Approximate values: calculated results with some random noise added.

The interface segregation energy with respect to a bulk-like site in In0.5Ga0.5P obtained with approximate HSE06 for Si substituting for Al, Ga or In at the In0.5Al0.5P/In0.5Ga0.5P(001) interface (1.55×10¹⁴/cm²) is about -0.03 eV.
For Bi_As or Bi_P at the In0.5Ga0.5P/GaAs(001) interface (0.78×10¹⁴/cm²), the approximate r2SCAN interface segregation energy with respect to a bulk-like site in GaAs is about -0.01 eV.
For Al_Ge or Al_Si at the interface between Si and the Si0.75Ge0.25(001) substrate (0.83×10¹⁴/cm²) (remark: the alloy is an ordered stand-in), we find the approximate r2SCAN interface segregation energy E_seg with respect to bulk Si to be -0.11 eV.
The short answer is that the approximate HSE06 interface segregation energy with respect to a bulk-like site in GaAs for Ge in place of Ga or In at the interface of In0.5Ga0.5P on GaAs(001) (1.56×10¹⁴ per cm²) is about -0.10 eV.
If approximate HSE06 is used for Zn_Ga or Zn_In at the In0.25Ga0.75N/GaN(0001) interface (2.85×10¹⁴/cm²), the resulting interface segregation energy with respect to a bulk-like site in In0.25Ga0.75N is 0.03 eV.
Modelling beryllium occupying the germanium site at the interface of GaAs grown on (001)-oriented germanium (1.55×10¹⁴/cm²) with approximate r2SCAN, one finds that the interface segregation energy E_seg with respect to bulk Ge is -0.6 eV.
Applied to the AlAs/GaAs(001) heterostructure with an interfacial As atom replaced by N (0.78×10¹⁴/cm²), approximate r2SCAN gives the interface segregation energy with respect to a bulk-like site in AlAs as about -0.06 eV.
Within the approximate r2SCAN approximation, the interface segregation energy E_seg with respect to bulk Si for Ge on (001) Si with Mg substitution for either Ge or Si at the interface (1.69×10¹⁴/cm²) takes the value about -0.98 eV.
The value we adopt for the approximate HSE06 interface segregation energy with respect to a bulk-like site in GaP of Na as an interstitial at the interface of GaP on Si(001) (1.69×10¹⁴ per cm²) is -0.2 eV.
Within the approximate r2SCAN approximation, the interface segregation energy E_seg with respect to bulk Si for Li in an interfacial interstitial site of the Ge-on-Si(110) heterostructure (1.59×10¹⁴/cm²) takes the value -0.06 eV.
Estimated interface segregation energy with respect to a bulk-like site in Si0.25Ge0.75 for the Ge/Si0.25Ge0.75(001) heterojunction with Br incorporated interstitially at the interface (1.59×10¹⁴/cm²) (remark: the alloy is an ordered stand-in) (approximate r2SCAN): about -0.1 eV.
Within the approximate HSE06 approximation, the interface segregation energy with respect to a bulk-like site in Al0.5Ga0.5As for Mg_Al or Mg_Ga at the Al0.5Ga0.5As/GaAs(001) interface (1.56×10¹⁴/cm²) takes the value -0.05 eV.
For the Si0.5Ge0.5/Si(110) interface containing H interstitials (1.19×10¹⁴/cm²) (remark: the alloy is an ordered stand-in), the approximate HSE06 interface segregation energy with respect to a bulk-like site in Si0.5Ge0.5 is about 0.0 eV.
